Surrogate-model predictions

estimated r2SCAN+rVV10 predicts that the L10 MnPt (101)/cubic MgSe2 (100) interface (remark: this method failed a lab check: work of separation) has a work per unit area to separate the interface into two free surfaces of 1.49 J/m².
estimated r2SCAN+rVV10 gives the fcc Ag (100)/CsCl-type PrCd (110) interface a work per unit area to separate the interface into two free surfaces of 2.02 J/m².
estimated r2SCAN+rVV10 predicts that the tetragonal TiH2 (101)/monoclinic NbAs2 (20-1) interface has a work per unit area to separate the interface into two free surfaces of 2.03 J/m².
estimated r2SCAN+rVV10 gives Pm-3m YPt3(111) on R-3 MgTiO3(0001) (remark: this method failed a lab check: work of separation) a work per unit area to separate the interface into two free surfaces of 1.33 J/m².
estimated r2SCAN+rVV10 gives the hexagonal Ru (0001)/rhombohedral InSe (0001) interface (remark: this method failed a lab check: work of separation) a work per unit area to separate the interface into two free surfaces of 1.2 J/m².
estimated r2SCAN+rVV10 gives the monoclinic BiVO4 (110)/orthorhombic MgSiN2 (120) interface a work per unit area to separate the interface into two free surfaces of 1.56 J/m².
estimated r2SCAN+rVV10 gives Pnma PtSi(011) on Cmcm TaB(111) a work per unit area to separate the interface into two free surfaces of 3.46 J/m².
estimated r2SCAN+rVV10 gives the hexagonal Co (10-11)/orthorhombic RuGa2 (001) interface (remark: this method failed a lab check: work of separation) a work per unit area to separate the interface into two free surfaces of 3.91 J/m².
estimated r2SCAN+rVV10 predicts that the hexagonal NbSe2 (0001)/fcc Ag (111) interface has a work per unit area to separate the interface into two free surfaces of 1.21 J/m².
estimated r2SCAN+rVV10 gives the kagome CoSn (10-10)/rhombohedral Ni3Se2 (10-11) interface a work per unit area to separate the interface into two free surfaces of 1.85 J/m².
estimated r2SCAN+rVV10 predicts that a NiAl (110) coating on C49-type ZrSi2 (001) (remark: this method has passed no lab check, and failed one on pairs that react) has a reversible work per unit area to separate the interface into two free surfaces of 2.71 J/m².
estimated r2SCAN+rVV10 gives the tetragonal Zr2Si (101)/tetragonal AgAlS2 (110) interface (remark: this method failed a lab check: work of separation) a work per unit area to separate the interface into two free surfaces of 1.9 J/m².
estimated r2SCAN+rVV10 gives Fm-3m PaAs(100) on Fm-3m Au(111) a work per unit area to separate the interface into two free surfaces of 2.04 J/m².
estimated r2SCAN+rVV10 gives I4/mmm In(101) on Fm-3m Co2MnGe(111) a work per unit area to separate the interface into two free surfaces of 2.96 J/m².
estimated r2SCAN+rVV10 predicts that the γ′-Cu3Al (001)/D022 NbGa3 (001) interface has a work per unit area to separate the interface into two free surfaces of 2.84 J/m².
estimated r2SCAN+rVV10 gives the orthorhombic Co2Si (100)/cubic CuBr (100) interface (remark: this method failed a lab check: work of separation) a work per unit area to separate the interface into two free surfaces of 1.94 J/m².
estimated r2SCAN+rVV10 predicts that the rock-salt TmN (100)/cubic PbSe (100) interface has a work per unit area to separate the interface into two free surfaces of 0.67 J/m².
estimated r2SCAN+rVV10 predicts that the monoclinic Ni3Sn4 (001)/orthorhombic CaZrO3 (010) interface (remark: this method failed a lab check: work of separation) has a work per unit area to separate the interface into two free surfaces of 1.04 J/m².
estimated r2SCAN+rVV10 predicts that the bcc W (110)/perovskite NdScO3 (100) interface (remark: this method failed a lab check: work of separation) has a work per unit area to separate the interface into two free surfaces of 2.28 J/m².
estimated r2SCAN+rVV10 gives the L12 VIr3 (100)/cubic ZrB12 (111) interface a work per unit area to separate the interface into two free surfaces of 6.22 J/m².
estimated r2SCAN+rVV10 gives a Cd (0001) coating on Sn-terminated 211 MAX-type Zr2SnC (0001) (remark: this method has passed no lab check, and failed one on pairs that react) a reversible work per unit area to separate the interface into two free surfaces of 1.3 J/m².
estimated r2SCAN+rVV10 predicts that the tetragonal Ti5Te4 (110)/WC-type MoP (10-10) interface has a work per unit area to separate the interface into two free surfaces of 1.33 J/m².
estimated r2SCAN+rVV10 predicts that the hexagonal LaGa2 (10-11)/WC-type MoP (0001) interface has a work per unit area to separate the interface into two free surfaces of 3.38 J/m².
estimated r2SCAN+rVV10 predicts that the cubic CoAl (110)/cubic Rb2PbCl6 (100) interface (remark: this method failed a lab check: work of separation) has a work per unit area to separate the interface into two free surfaces of 0.42 J/m².
estimated r2SCAN+rVV10 predicts that the hexagonal Ti2GaC (0001)/trigonal Ac2O3 (01-11) interface (remark: this method failed a lab check: work of separation) has a work per unit area to separate the interface into two free surfaces of 1.7 J/m².
estimated r2SCAN+rVV10 predicts that the orthorhombic Ag2SeO4 (001)/orthorhombic LaYO3 (110) interface has a work per unit area to separate the interface into two free surfaces of 1.34 J/m².
estimated r2SCAN+rVV10 predicts that the hexagonal Hf (10-10)/tetragonal Zr2Ni (110) interface has a work per unit area to separate the interface into two free surfaces of 3.56 J/m².
estimated r2SCAN+rVV10 gives a Sr (001) coating on thortveitite-type Sc2Si2O7 (110) (remark: this method failed a lab check: a work of adhesion's change between two substrates) a reversible work per unit area to separate the interface into two free surfaces of 0.71 J/m².
estimated r2SCAN+rVV10 gives the orthorhombic BaPd (010)/tetragonal GeO2 (100) interface (remark: this method failed a lab check: work of separation) a work per unit area to separate the interface into two free surfaces of 1.15 J/m².
estimated r2SCAN+rVV10 gives the D03 Fe3Si (110)/cubic KMgF3 (110) interface (remark: this method failed a lab check: work of separation) a work per unit area to separate the interface into two free surfaces of 0.8 J/m².
estimated r2SCAN+rVV10 predicts that I41md TaAs(101) on Immm LiC(101) (remark: this method failed a lab check: work of separation) has a work per unit area to separate the interface into two free surfaces of 0.97 J/m².
estimated r2SCAN+rVV10 gives the orthorhombic Ru2Si (001)/cubic LaB6 (111) interface a work per unit area to separate the interface into two free surfaces of 2.72 J/m².